Bi2Te2Se [R-3m], iron in an interstitial position by an ML model of the study of a defect (r2SCAN+rVV10, against HSE06's band edges) (remark: further charges may be stable) -> defect formation energy (DFE) with EF at the center of the band gap, under defect-favoring growth conditions 1.10 eV